Predictions of a model fitted to DFT for known or invented materials:

Calculations on Bi11O16(PO4) (P1) with ML-DFT (r2SCAN) yield a CBM effective mass of 3.6 m_e.

With ML-r2SCAN+rVV10, we obtain for single-layer SnSe supported on VSe2 an unrelaxed work of adhesion of 0.40 J/m2.

With ML-DFT (r2SCAN), we obtain for Rh3Au6Ag2 (P-1) an unscreened plasma frequency of 3.79 eV.

Calculations on Bi28Mo2O47 (P1) (at 300 K) with ML-r2SCAN+U+rVV10 yield a lattice thermal conductivity κl in the absence of isotopic disorder of 0.88 W m-1 K-1.

With ML-r2SCAN with HSE06 band edges, we obtain for the Be5Au/Si(111) interface (remark: this method failed a lab check) a Schottky barrier to the conduction band of 0.64 eV.

With ML-r2SCAN+rVV10, we obtain for amorphous Al18Se67Te15 (remark: a learned potential made the glass) a formation energy relative to the pure elements of -0.29 eV/atom.

With ML-DFT (r2SCAN), we obtain for amorphous silicon scandium oxynitride (Si0.78Sc0.22O1.398N0.328) (remark: a learned potential made the glass) an estimated energy gap including band tails of 3.42 eV.

Calculations on V(F) in Rb3KBe2F8 (P-3m1) with ML-DD-RSH-CAM (remark: further charges may be stable) yield a charge-state transition level (+/0) referenced to the VBM of 8.97 eV.

Calculations on the (110) surface plane of TaRhIrAl (I-4m2) with ML-DFT (r2SCAN) yield a surface energy γ of 2.45 J/m2.

With ML-DFT (r2SCAN), we obtain for Fe0.49Co0.4B0.11 amorphous alloy (remark: a learned potential made the glass; the modulus is about 15% above a fully relaxed glass's) an E of 162 GPa.

Calculations on amorphous tellurium lanthanum oxynitride (Te0.82La0.18O1.461N0.299) with an ML model of a learned potential yield a ρ of 4.95 g/cm^3.

Calculations on the Ge–In0.4375Al0.125Ga0.4375As0.5P0.5 heterointerface grown on InAs(001) with ML-HSE06 + SOC (remark: this method failed a lab check) yield a valence band lineup (Ge measured from In0.4375Al0.125Ga0.4375As0.5P0.5) of 0.73 eV.